Rough figures, taken from calculations and perturbed at random

zircon-type hafnium silicate, F hopping between interstitial positions, 1- charge state by approximate r2SCAN → migration barrier (along [0 0 1]) 0.48 eV
fluorite-type nickel disilicide, diffusion of the $\mathrm{Mn_{Ni}}$-$\mathrm{V_{Ni}}$ complex by approximate r2SCAN (remark: The final single points moved r2SCAN's barrier by +0.35 eV, so it depends on the k-points, or on which electronic state a run finds; In r2SCAN the search met a form with two or more host atoms on other elements' sites, 1.5 eV under the path's top; The r2SCAN search in 96 sites also met a path whose top is at only about 3.0 eV) → migration barrier (in all three dimensions) 3.55 eV
wurtzite gallium nitride, nearest-neighbor $\mathrm{Mn_{Ga}}$–$\mathrm{C_{Ga}}$ pair by approximate HSE06 → transition level above valence band (+2/+1) 1.2 eV
hexagonal lanthanum oxide, Cu hopping between interstitial positions, 2+ charge state, unpaired electrons: 1 by approximate r2SCAN (remark: The lowest form's or the saddle's largest moves, in the smaller cell and then in HSE06, add up to over 0.8 Å, so HSE06's value is less sure) → migration barrier (within the (0 0 1) plane) 0.63 eV
rhombohedral LaAlO3 (space group R-3c), vacancy of La next to interstitial H by approximate HSE06 (remark: the host may rearrange around v_La–H_i(+1); the host may rearrange around v_La–H_i(0)) → transition level below conduction band (+1/0) 4.3 eV
beta-silicon nitride (space group P6$_{3}$/m), nearest-neighbor $\mathrm{C_{N}}$–$\mathrm{Al_{Si}}$ pair by approximate HSE06 → transition level below conduction band (0/-1) 3.56 eV
theta-alumina (space group C2/m), nearest-neighbor $\mathrm{H_{i}}$–$\mathrm{V_{O}}$ pair by approximate HSE06 → binding energy (positive if they attract) (v_O(+2) + H_i(+1) → v_O–H_i(+3)) -0.78 eV
wurtzite AlN (space group P63mc), Ca on Al's site next to Hf on Al's site by approximate HSE06 → transition level above valence band (0/-1) 4.98 eV
4H-SiC (space group P63mc), Sc on Si's site next to a vacancy of Si by approximate HSE06 (remark: Sc_Si–v_Si(-1) can rearrange into a lower defect; Sc_Si–v_Si(-2) can rearrange into a lower defect; Sc_Si–v_Si can rearrange into a lower defect) → transition level above valence band (-1/-2) 1.86 eV
bixbyite In2O3 (space group Ia-3), Ga on In's site next to W on In's site by approximate HSE06 → binding energy (positive if they attract) (Fermi level at the conduction band's bottom) -0.19 eV
rock-salt magnesium oxide, H hopping between interstitial positions, 1+ charge state by approximate r2SCAN → migration barrier (in all three dimensions) 0.2 eV
ZB gallium arsenide, nearest-neighbor $\mathrm{N_{As}}$–$\mathrm{B_{Ga}}$ pair by approximate HSE06 (remark: B_Ga–N_As(-2) has rearranged away from the named sites) → binding energy (positive if they attract) (B_Ga(0) + N_As(0) + 2 e⁻ → B_Ga–N_As(-2)) 0.01 eV
C54 titanium disilicide, diffusion of the $\mathrm{Pd_{Ti}}$-$\mathrm{V_{Ti}}$ complex by approximate r2SCAN → migration barrier (in all three dimensions) 4.66 eV
rutile tin dioxide, nearest-neighbor $\mathrm{V_{Sn}}$–$\mathrm{Ta_{Sn}}$ pair by approximate HSE06 (remark: Ta_Sn–v_Sn(+1) can rearrange into a lower defect; the host may rearrange around Ta_Sn–v_Sn(+1); the host may rearrange around Ta_Sn–v_Sn(0); Ta_Sn–v_Sn can rearrange into a lower defect) → transition level above valence band (+1/0) 1.76 eV
m-zirconia, nearest-neighbor $\mathrm{H_{i}}$–$\mathrm{Mg_{Zr}}$ pair by approximate HSE06 (remark: the host may rearrange around Mg_Zr–H_i(+1)) → transition level above valence band (+1/-1) 1.21 eV
silicon-I, nearest-neighbor $\mathrm{N_{i}}$–$\mathrm{C_{i}}$ pair by approximate HSE06 (remark: at or just beyond a band edge in HSE06) → transition level above valence band (+1/0) -0.28 eV
monoclinic hafnium oxide (space group P2$_{1}$/c), nearest-neighbor $\mathrm{N_{i}}$–$\mathrm{Nb_{Hf}}$ pair by approximate HSE06 (remark: Nb_Hf–N_i(-3) can rearrange into a lower defect; Nb_Hf–N_i can rearrange into a lower defect; N_i(-3) can rearrange into a lower defect; the host may rearrange around N_i(-3); N_i can rearrange into a lower defect) → binding energy (positive if they attract) (Nb_Hf(0) + N_i(-3) → Nb_Hf–N_i(-3)) 0.1 eV
quartz (silica) (space group P3$_{2}$21), nearest-neighbor $\mathrm{Li_{i}}$–$\mathrm{Ga_{Si}}$ pair by approximate HSE06 (remark: Ga_Si–Li_i(-2) can rearrange into a lower defect; the host may rearrange around Ga_Si–Li_i(-2); some electrons of Ga_Si–Li_i(-2) may be the host's own; Ga_Si–Li_i can rearrange into a lower defect) → transition level above valence band (0/-2) 7.52 eV
zircon-type ZrSiO$_{4}$, Ar hopping between interstitial positions, neutral charge state by approximate r2SCAN (remark: In r2SCAN a form with the displaced host atom further from the guest, or the host further rearranged, lies up to 0.2 eV below the lowest compact form) → migration barrier (along [0 0 1]) 0.21 eV
bcc molybdenum, diffusion of the $\mathrm{Cu_{Mo}}$-$\mathrm{V_{Mo}}$ complex by approximate r2SCAN → migration barrier (in all three dimensions) 1.81 eV
zinc-blende SiGe (space group F-43m), Sb on Si's site next to interstitial H, an ordered alloy by approximate HSE06 (remark: Sb_Si–H_i(0) can rearrange into a lower defect; Sb_Si–H_i can rearrange into a lower defect) → binding energy (positive if they attract) (Sb_Si(+1) + H_i(-1) → Sb_Si–H_i(0)) 0.46 eV
cubic Y2O3 (space group Ia-3), Ge on Y's site next to Ge on Y's site by approximate HSE06 → binding energy (positive if they attract) (Ge_Y(-1) + Ge_Y(-1) → Ge_Y–Ge_Y(-2)) 0.11 eV
beta-Ga2O3 (space group C2/m), Al on Ga's site next to Li on Ga's site by approximate HSE06 → binding energy (positive if they attract) (Al_Ga(0) + Li_Ga(-1) → Al_Ga–Li_Ga(-1)) -0.03 eV
ordered Hf$_{0.5}$Zr$_{0.5}$O$_{2}$ (space group Pc), nearest-neighbor $\mathrm{La_{Zr}}$–$\mathrm{Al_{Zr}}$ pair, atomically ordered alloy by approximate HSE06 (remark: the host may rearrange around Al_Zr–La_Zr(0)) → binding energy (positive if they attract) (Al_Zr(0) + La_Zr(0) → Al_Zr–La_Zr(0)) 1.38 eV